A fitted model's guesses for possibly hypothetical materials (not calculations)

Task: estimate the ML model of a dielectric-dependent hybrid + SOC result for the junction between PbTiO3 and PbTi0.25Ge0.75O3, (001) orientation, at the in-plane lattice constant of CaHfO3 (remark: this method failed a lab check).
Answer: conduction band offset of PbTi0.25Ge0.75O3 with respect to PbTiO3 0.02 eV